A fitted model's guesses for real and hypothetical materials.

ML-r²SCAN run on Zr5Ge2Sb2 (Cmce), Ge and Sb on each other's sites, charge: 0 finished: energy to exchange two nearby atoms = 0.96 eV
ML-r2SCAN and r2SCAN+rVV10 run on LiBaAs (P4/nmm) finished: static dielectric constant = 20.1
ML-r²SCAN run on AuInGeS4 (I-4), neutral S vacancy, S-rich finished: formation energy = 1.54 eV
ML-r2SCAN+rVV10 with HSE06 band edges run on tetragonal Pb2ZrTiO6(110) [perovskite (100)] on a tetragonal Bi2O2Te(112) substrate finished: valence offset (film less substrate) = -1.60 eV
ML-r²SCAN run on BaRa3H2N2 (P-1) finished: electronic permittivity = 6.25
ML-r²SCAN run on Ba3Y3Zn6Pt4Au2 (P-3m1) finished: plasma frequency = 3.40 eV
ML-r²SCAN run on Mg2OSe (P-1) finished: electron effective mass = 0.269 electron masses
ML-r2SCAN+rVV10 with HSE06 band edges run on rutile-structured SnO2(110) covered by Bi(0001) finished: electron barrier = -0.47 eV
ML-r²SCAN run on a-GeSbTeSe (atomic ratio Ge:Sb:Te:Se = 14:13:58:15) (remark: a learned potential made the glass) finished: static dielectric constant = 28.8
ML-r²SCAN run on CaGe2/CdTe(001) stack finished: interface energy = -0.85 J/m²
ML-r²SCAN run on ThSi (thorium monosilicide) (I4_1/amd), (001) surface finished: work function = 2.81 eV
ML-HSE06 + spin-orbit coupling run on AlxGa1−xP (x = 0.125)/GaAs1−xPx (x = 0.9375) heterojunction, pseudomorphic on Al0.4375Ga0.5625As(001) (remark: this method failed a lab check) finished: electron barrier from the first layer into the second = 0.04 eV
ML-r²SCAN run on amorphous CoSiB alloy (atomic ratio Co:Si:B = 64:28:8) (remark: a learned potential made the glass) finished: formation energy = -0.14 eV/atom
ML-r2SCAN+rVV10 run on cubic Sr3SnO(100) with an orthorhombic LaGaO3(100) overlayer (remark: this method failed a lab check) finished: work of separation = 1.55 J/m²
ML-r²SCAN run on PdCuPt2 (Pmmn), (001) surface finished: adsorption energy of H by r2SCAN = -0.59 eV
ML-HSE run on Sr2BiCuTi2O9 (Cc) finished: electronic permittivity = 5.96
ML-r2SCAN+rVV10 with HSE06 band edges run on Pt(111) on Y2SiO5(−111) (X2 oxyorthosilicate structure) finished: electron barrier = 3.90 eV
ML-r²SCAN run on BaHfGe2 (Cmcm) finished: bulk modulus = 61 GPa
ML-r²SCAN run on Nb2RhSn (P4/mmm) finished: plasma frequency = 5.08 eV
ML-r2SCAN on a learned potential's paths run on NaAg2B3O6 (Amm2), Ag migration by the vacancy mechanism, charge: 1, path: the easiest finished: migration barrier = 0.42 eV
ML-r²SCAN run on Ca2GaPN4 (I-4) finished: electronic permittivity = 4.82
ML-r2SCAN with hybrid band edges run on amorphous Zr0.8Ga0.2O1.9 on Ge (remark: a learned potential made the glass; this method failed a lab check) finished: electron barrier = 2.12 eV
ML-r2SCAN with HSE06's shift run on a-Mg–Zr–O (27.7 at.% Mg, 14.9 at.% Zr and 57.4 at.% O) (remark: a learned potential made the glass; this method failed a lab check) finished: predicted Tauc gap = 5.26 eV
ML-r²SCAN run on YInP2 (P3m1) finished: electronic permittivity by r2SCAN = 10.2